Approximate values from a learned model for known or invented materials:

Formula & Symmetry & Case & Theory & Remark & Result \\
\hline
Au3ClMo2O8 & C2/m, #12 & - & ML-r²SCAN & - & bulk elastic modulus 24.5 GPa \\
Mg8Hg3SnS12 & P1, #1 & - & ML-HSEsol & - & predicted VBM–CBM gap 1.60 eV \\
Cu2HgCo2Si2Te8 & P-4, #81 & temperature: 300 & ML-r²SCAN & - & κL (avg., isotopically pure, 300 K, r2SCAN-BTE) 2.11 W/(m·K) \\
a-Ti0.48B0.29Zn0.23O1.63 & - & - & ML-r²SCAN+rVV10 & a learned potential made the glass & density 3.76 g/cc \\
LiC(011) (Immm)/AgAuF4(110) (I4/mcm) heterojunction & - & - & ML-r²SCAN+rVV10 with HSE06 band edges & - & VBM of LiC relative to AgAuF4 -0.23 eV \\
IrGe(011) (Pnma) deposited on LaCuO2(01-12) (R-3m) & - & - & ML-r²SCAN+rVV10 with HSE06 band edges & this method failed a lab check & n-type barrier height 1.65 eV \\
SrLaMnTaO6(112) surface & Pc, #7 & from the bulk band edges & ML-r²SCAN & - & IP 4.90 eV \\
Pt5GaBi(111) surface & P4/mmm, #123 & - & ML-r²SCAN & - & surface energy per unit area 1.24 J/m2 \\